Machine-learning estimates, not calculations

When a film of LaTaO4(001) on CaGeN2(110) is calculated with ML-predicted r²SCAN+rVV10, the interfacial work of separation is 1.3 J m-2.
We ran ML-predicted r²SCAN+rVV10 on Pbcn Mo2C(101) on P-62m TaN(10-11) and found that its interfacial work of separation is 3.8 J m-2.
We ran ML-predicted r²SCAN+rVV10 on a film of Ni3Se2(10-11) on Au(111) and found that its interfacial work of separation is 1.3 J m-2.
We ran ML-predicted r²SCAN+rVV10 on a film of Ti3Se4(10-10) on FeNi3(110) and found that its interfacial work of separation is 2.4 J m-2.
When a film of Mo(110) on ZnSnP2(110) is calculated with ML-predicted r²SCAN+rVV10 (remark: this method failed a lab check: work of separation), the interfacial work of separation is 3 J m-2.
We ran ML-predicted r²SCAN+rVV10 on a film of YIr2(100) on GdScO3(100) (remark: this method failed a lab check: work of separation) and found that its interfacial work of separation is 2 J m-2.
We ran ML-predicted r²SCAN+rVV10 on P63/mmc Ti3SiC2(10-12) on Cmc21 WP2(010) and found that its interfacial work of separation is 2.1 J m-2.
When F-43m CuCl(110) on P-4m2 Ga2AsP(112) [zincblende (110)] is calculated with ML-predicted r²SCAN+rVV10, the interfacial work of separation is 1.1 J m-2.
When a film of Hf2Si(001) on TlBiTe2(10-14) is calculated with ML-predicted r²SCAN+rVV10 (remark: this method failed a lab check: work of separation), the interfacial work of separation is 2.5 J m-2.
We ran ML-predicted r²SCAN+rVV10 on Pm-3m SrTl(110) on P63/mmc BN(0001) (remark: this method failed a lab check: work of separation) and found that its interfacial work of separation is 0.4 J m-2.
When the Hf(0001)–LaGaO3(100) (orthorhombic perovskite structure) interface is calculated with ML-predicted r²SCAN+rVV10 (remark: this method failed a lab check: a work of adhesion's change between two substrates), the interfacial work of separation is 3.4 J m-2.
We ran ML-predicted r²SCAN+rVV10 on a film of Gd3BiO3(100) on Li2Te(111) and found that its interfacial work of separation is 0.5 J m-2.